Within ML-r2SCAN, amorphous La60Si33Sc7 oxide (remark: a learned potential made the glass) is found to have a ΔE_form of -3.47 eV per atom.
Within ML-r2SCAN+D3, a-Ge–Si–S (20 at.% Ge, 24 at.% Si and 56 at.% S) (remark: a learned potential made the glass) is found to have a ΔE_form of -0.40 eV per atom.
amorphous Sb8As9S83 was studied in ML-r2SCAN+D3 (remark: a learned potential made the glass), where its ΔE_form equals 0.01 eV per atom.
amorphous Se81Al19 oxynitride with 7% N was studied in ML-r2SCAN (remark: a learned potential made the glass), where its ΔE_form equals -1.71 eV per atom.